These calculated values have been blurred a little, so none is exact.

With approximate PBE0, the transition level ε(+/-) measured from the VBM for a substitutional tin impurity at the gallium site paired with a substitutional carbon impurity at the oxygen site in beta-Ga2O3 is 3.89 eV.
With exchange and correlation described by approximate r²SCAN, the migration barrier along [0 0 1] for Cr migration by the interstitial mechanism in Si2N2O (Cmc21, orthorhombic, charge +2, unpaired electrons: 4) is 0.29 eV.
In this work, the n-type barrier height for Ir(111) on LiYF4(112) (scheelite structure) at the approximate r²SCAN+rVV10 with HSE06 band edges level is 5.03 eV.
The segregation energy ΔE_seg vs. bulk for an amorphous Ti0.33Si0.67 contact on Si (sample 3) with Sn at void site 2 of the film, next to 2 Ti and 6 Si atoms, according to approximate r²SCAN (VASP, relaxed), is about 0.9 eV.
Approximate r²SCAN energy to transfer the dopant from the Si0.5Ge0.5 interior to the interface for S replacing Ge or Si at the interface between Si0.5Ge0.5 and the Si(001) substrate (1.69×10¹⁴ per cm²) (remark: the alloy is an ordered stand-in): about 0.00 eV.
The approximate r²SCAN number for the binding energy of the complex (B_Si⁻ + C_N⁻ → (B_Si-C_N)²⁻, energy released on pairing) of a substitutional carbon impurity at the nitrogen site paired with a substitutional boron impurity at the silicon site in β-Si3N4 is -0.64 eV.
The n-type barrier height for monolayer InSe supported on In(001) (remark: this method failed a lab check: a barrier's change between two contacts, against spectra), according to approximate r²SCAN+rVV10 with HSE06 band edges, is 0.1 eV.
Property: binding energy of the complex (neutral pair from neutral constituents, energy released on pairing); system: a substitutional fluorine impurity at the oxygen site paired with a substitutional calcium impurity at the yttrium site in C-type Y2O3; approximate HSE value: about 5.02 eV.
What does approximate HSE give for the ΔE_m for 3D migration of oxygen-vacancy-assisted migration of oxygen-site carbon in garnet Y3Al5O12 (No. 230, neutral)? 2.8 eV.
Approximate HSE | silicon-vacancy-assisted migration of silicon-site nitrogen in Si (-1 charge state, unpaired electrons: 2) | highest solute-jump saddle-point energy E_sp | about 2.51 eV
In the approximate r²SCAN+rVV10 with HSE06 band edges description of tetragonal Ba4Sb2O(001) with a tetragonal CuAu(001) overlayer (remark: this method failed a lab check: a barrier's change between two metals on one substrate), the n-type barrier height is about 0.26 eV.
Our approximate HSE estimate of the segregation energy from bulk Si for Sn replacing Ge or Si at the interface between Si0.5Ge0.5 and the Si(001) substrate (1.69×10¹⁴ per cm²) (remark: the alloy is an ordered stand-in) is about -0.1 eV.
